Estimates for ideal, clean interfaces

Calculations on Pd2B (101)/AlN (11-20) with surrogate r2SCAN+rVV10 (remark: this method failed a lab check: work of separation) yield a work of separation of 1.92 J m⁻².
Calculations on Immm V3B4(001) on Pn-3m SiC2N4(100) with surrogate r2SCAN+rVV10 (remark: this method failed a lab check: work of separation) yield a work of separation of 2.53 J m⁻².
Calculations on I4/m Nb5Te4(110) on P-3m1 Ag2F(10-10) with surrogate r2SCAN+rVV10 yield a work of separation of 1.06 J m⁻².
Calculations on P63/mmc Hf(10-11) on Im-3m Mo(110) with surrogate r2SCAN+rVV10 yield a work of separation of 4.87 J m⁻².
With surrogate r2SCAN+rVV10, we obtain for CaS (100)/FeP2 (101) a work of separation of 0.86 J m⁻².
With surrogate r2SCAN+rVV10, we obtain for AlP (100)/Cu3NbSe4 (100) a work of separation of 1.01 J m⁻².
With surrogate r2SCAN+rVV10, we obtain for P63/mmc Ti(0001) on I4/mmm Gd2BiO2(101) a work of separation of 2.92 J m⁻².
Calculations on Ti (0001)/ZrAl3 (101) with surrogate r2SCAN+rVV10 yield a work of separation of 3.8 J m⁻².
Calculations on P42/mnm V8N(100) on Im-3 IrAs3(110) with surrogate r2SCAN+rVV10 (remark: this method failed a lab check: work of separation) yield a work of separation of 3.77 J m⁻².
With surrogate r2SCAN+rVV10, we obtain for FeNi (100)/LaMg2 (100) a work of separation of 3.02 J m⁻².
Calculations on TaSe3 (10-1)/W2C (101) with surrogate r2SCAN+rVV10 yield a work of separation of 1.9 J m⁻².
With surrogate r2SCAN+rVV10, we obtain for TaB (111)/Ti2N (111) a work of separation of 4.52 J m⁻².
With surrogate r2SCAN+rVV10, we obtain for the Cd (0001)–Sr-terminated SrHfO3 (101) interface (remark: this method failed a lab check: a work of adhesion's change between two substrates) a work of separation of 0.68 J m⁻².
With surrogate r2SCAN+rVV10, we obtain for Nb3Pt (110)/YOF (0001) (remark: this method failed a lab check: work of separation) a work of separation of 0.79 J m⁻².
Calculations on Ni (111)/Os (0001) with surrogate r2SCAN+rVV10 yield a work of separation of 5.09 J m⁻².
With surrogate r2SCAN+rVV10, we obtain for SrRuO3 (010)/Ta2C (01-11) a work of separation of 4.48 J m⁻².
With surrogate r2SCAN+rVV10, we obtain for NbPd3 (112)/YGa2 (0001) a work of separation of 3.1 J m⁻².
Calculations on ThIr5 (0001)/Ir (111) with surrogate r2SCAN+rVV10 yield a work of separation of 5.54 J m⁻².
With surrogate r2SCAN+rVV10, we obtain for Mo3B2 (100)/ScAl3 (110) a work of separation of 3.99 J m⁻².
With surrogate r2SCAN+rVV10, we obtain for Co2MnGa (110)/Mg (0001) a work of separation of 2.47 J m⁻².
With surrogate r2SCAN+rVV10, we obtain for Cu (100)/LaRu2 (110) a work of separation of 3.19 J m⁻².
Calculations on the Sr (111)–InTaO4 (010) interface with surrogate r2SCAN+rVV10 (remark: this method failed a lab check: a work of adhesion's change between two substrates) yield a work of separation of 2.37 J m⁻².
Calculations on Pd (100)/PrOBr (001) with surrogate r2SCAN+rVV10 (remark: this method failed a lab check: work of separation) yield a work of separation of 0.71 J m⁻².
With surrogate r2SCAN+rVV10, we obtain for Ar (110)/CuCl (110) a work of separation of 0.17 J m⁻².